| compound | theory | remark | electron injection barrier [eV] |
|---|---|---|---|
| VIr on SiGe(001) | ML-r2SCAN with HSE06 band edges | this method failed a lab check | 0.7 |